Estimates, from a fitted model

For each compound: ML-estimated lattice constant c [Å]; ML-estimated highest optical phonon frequency [THz]
tetragonal MgH1.75F0.25 (No. 136) 4.346 48
tetragonal Sr3FeIrO7 (No. 139) 15.65 20
In2SiCo8 (P4/mmm) 6.81 9.9
trigonal Cd0.05Mg0.95Cl2 (No. 164) 12.77 11
tetragonal CuNiAs4C4Se4 (No. 82) 9.76 38
RbMnCl3 (P63/mmc) 8.65 8.3
Cd2Ga (I4/mcm) 6.31 4.8
tetragonal Hf5S4 (No. 87) 4.222 9.9